ML-DFT-r2SCAN predicts that a (0 0 1)-oriented surface of NaNbO6W in No. 113 has an ionization potential of 6.22 eV.
ML-DFT-r2SCAN predicts that a (1 0 1)-oriented surface of Fe2PtSe9 in No. 4 has an ionization potential of 5.22 eV.
ML-r2SCAN+rVV10 gives a (0 1 2)-oriented surface of BaCrN4Th in No. 11 an ionization potential of 3.80 eV.
ML-DFT-r2SCAN gives a (1 1 0)-oriented surface of InLa3S6 in No. 36 an ionization potential of 5.44 eV.
ML-DFT-r2SCAN gives a (1 0 1)-oriented surface of BaBeNd2O5 in No. 14 (remark: 4f levels left out) an ionization potential of 4.70 eV.
ML-r2SCAN+rVV10 predicts that the (11-1) surface of CsRbGa2S4 in C2/c has an ionization potential of 4.78 eV.
ML-DFT-r2SCAN gives a (0 1 0)-oriented surface of H14C15N5 in No. 4 an ionization potential of 5.14 eV.
ML-DFT-r2SCAN predicts that a (1 0 1)-oriented surface of BeIrOsP7 in No. 4 has an ionization potential of 5.30 eV.
ML-DFT-r2SCAN predicts that a (0 1 0)-oriented surface of O3S in No. 14 has an ionization potential of 9.81 eV.
ML-DFT-r2SCAN gives a (01-15)-oriented surface of Al2HgSe2 in No. 166 an ionization potential of 5.63 eV.
ML-r2SCAN+rVV10 gives a (1 0 1)-oriented surface of BO3P in No. 44 an ionization potential of 6.81 eV.
ML-DFT-r2SCAN gives a (0 1 0)-oriented surface of Ac3BrO4 in No. 8 an ionization potential of 4.29 eV.
ML-DFT-r2SCAN gives the (103) surface of ZnPb2SiO4 in I-42d an ionization potential of 4.61 eV.
ML-DFT-r2SCAN gives the (10-14) surface of MgZn(CN2)2 in R-3m an ionization potential of 5.67 eV.
ML-DFT-r2SCAN gives the (011) surface of SiO2 in Pnma an ionization potential of 8.96 eV.
ML-r2SCAN+rVV10 predicts that the (010) surface of Zn2P2S6 in P-1 has an ionization potential of 6.48 eV.
ML-r2SCAN+rVV10 gives a (0 0 1)-oriented surface of BS3Tl3 in No. 11 an ionization potential of 4.68 eV.
ML-DFT-r2SCAN predicts that the (001) surface of DyVSe4 in I41/a (remark: 4f levels left out) has an ionization potential of 6.08 eV.
ML-DFT-r2SCAN gives the (112) surface of BaTiRu5O14 in P-1 an ionization potential of 5.60 eV.
ML-DFT-r2SCAN predicts that a (0001)-oriented surface of GeSi in No. 166 has an ionization potential of 4.87 eV.
ML-r2SCAN+rVV10 predicts that a (11-20)-oriented surface of HgMg2Te3 in No. 156 has an ionization potential of 5.62 eV.
ML-DFT-r2SCAN gives the (100) surface of Mg4SbI5 in C2/m an ionization potential of 5.03 eV.
ML-r2SCAN+rVV10 predicts that the (110) surface of AgGaCl4 in I-4 has an ionization potential of 7.67 eV.
ML-DFT-r2SCAN predicts that the (101) surface of Ca2SiO3Cl2 in I4/m has an ionization potential of 6.56 eV.
ML-r2SCAN+rVV10 predicts that the (10-1) surface of BiScSe3 in P21/m has an ionization potential of 5.66 eV.
ML-DFT-r2SCAN gives a (2 4 -1)-oriented surface of BiLu7O32Ta8 in No. 5 an ionization potential of 6.72 eV.
ML-r2SCAN+rVV10 predicts that a (1 -2 1)-oriented surface of AsB6Si in No. 2 has an ionization potential of 5.48 eV.
ML-r2SCAN+rVV10 gives a (0 1 0)-oriented surface of Ba(OH)2·H2O in No. 26 an ionization potential of 5.62 eV.
ML-DFT-r2SCAN gives a (0 0 1)-oriented surface of Cl12Cr2Cs3KV2 in No. 5 an ionization potential of 3.61 eV.
ML-DFT-r2SCAN gives a (2 1 0)-oriented surface of O4TiZn2 in No. 62 an ionization potential of 7.25 eV.
ML-r2SCAN+rVV10 predicts that the (100) surface of CdI in F-43m has an ionization potential of 5.93 eV.
ML-r2SCAN+rVV10 predicts that a (0 0 1)-oriented surface of BrGaGeHg in No. 51 has an ionization potential of 5.39 eV.